Li2TiV3BO10 in P1 | ML-r2SCAN | phonon free energy at 50 K: 82.2 meV per atom